Estimated by a model fitted to DFT

Task: estimate the surrogate HSE06 result for Be migration by the interstitial mechanism in SiC (P63mc) (4H, charge 0).
Answer: migration barrier 1.93 eV

Q: What does ML-r2SCAN give for Pd_int with charge +2 in AlAs (zinc-blende)?
A: The migration enthalpy is 0.73 eV.

Task: estimate the ML-HSE06 result for the -5 state of In on the Hf site paired with a Hf vacancy in HfO2 (monoclinic).
Answer: hopping barrier for long-range diffusion 2.4 eV

Q: What does surrogate HSE06 give for the H interstitial in the -1 charge state in GeO2 (P3121) (α-quartz)?
A: The long-range migration barrier is 0.64 eV.

Q: What does ML-estimated r2SCAN give for vacancy-assisted Ga on Be sites (with V_Be) in the -1 charge state in BeO (P63mc) (wurtzite)?
A: The migration barrier is 1.99 eV.

Q: What does estimated r2SCAN give for vacancy-mediated Ti diffusion in BAs (F-43m) (zinc-blende, on B's site, paired with a vacancy of B, charge -2)?
A: The migration enthalpy is 3.7 eV.

Q: What does estimated r2SCAN give for diffusing As interstitials in the 0 charge state in silicon?
A: The kinetic barrier to long-range diffusion is 0.3 eV.

Task: estimate the surrogate r2SCAN result for vacancy-mediated Mn diffusion in ZnO (P63mc) (wurtzite, on Zn's site, paired with a vacancy of Zn, charge -1).
Answer: hopping barrier for long-range diffusion 1.19 eV

Q: What does ML-r2SCAN give for Sb interstitial in charge state +1 in WS2 (bulk 2H)?
A: The migration energy is 1.08 eV.

Task: estimate the ML-estimated r2SCAN result for interstitial Sn in the 0 charge state in Cu2O (cuprite).
Answer: migration barrier 0.47 eV

Q: What does ML-r2SCAN give for the +3 state of Pd on interstitial sites in ZrO2 (monoclinic)?
A: The kinetic barrier to long-range diffusion is 3.38 eV.

Q: What does ML-HSE06 give for the +2 state of mobile interstitial Se in TiO2 (rutile)?
A: The migration barrier is 1.09 eV.